Estimates, from a fitted model

For each compound: ML-estimated bulk modulus K [GPa]; ML-estimated formation enthalpy [eV/atom]; ML-estimated thermal conductivity k [W/(m K)]
SmGeAu₄ 115 -0.50 12
GaH3 8.8 0.17 6.0
BaFe₂B₉ 176 -0.35 13
RbCdH3 19.0 -0.13 1.9
BaNi₃Ti₄O₁₂ 163 -2.7 2.7
Li₅BO₄ 70 -2.4 5.6
Sr₃Sb₄Te₆S₃ 35.4 -0.9 0.63
La₀.₉₄Pr₀.₀₆MnO₃ 131 -3.0 6.8
LiIr(SiO3)2 123 -2.4 6.0
Pr₂Ge₂O₇ 126 -2.9 2.2
PbBr4 [P21/c] 11.5 -0.57 0.50
hexagonal TiNi₂ [P6₃/mmc] 184 -0.37 15
Mn3Pt2N 172 -0.52 13
GaAsRh 135 -0.55 7.2
MnC₄F₆ 18.1 -1.5 2.4
InO 93 -1.6 21
NdMnAsO0.9F0.1 75 -2.1 4.2
Ca3Er2Si3O12 131 -3.6 3.8
YFe4As12 123 -0.37 3.2
ZrGa₂O₅ 170 -2.8 5.4
K₂PtSe₃ 25.3 -0.9 1.2
Ge₂FePtO₆ 118 -1.5 5.3
cubic Li₀.₄Cu₁.₆Se [Fm3̄m] 62 -0.43 1.4
Ge0.997S0.9Se0.1 36.4 -0.34 1.5
Ba₀.₃₈La₀.₆₂FeO₂.₈₃₃ 144 -2.7 3.5
P₂Mo₂O₇ 77 -2.2 6.7
Cs₃LaAlTeI₁₃ 10.0 -1.1 0.27
Al0.8Co6.32V0.176W0.704 205 -0.09 17
Si4Ni2Ge [Fd-3m] 142 -0.27 37
B₂Pt 274 -0.08 41
CsCu₂ 21.5 0.12 22
Y₀.₀₁Mg₂.₉₉Sb₁.₈Bi₀.₂ 40.6 -0.48 1.3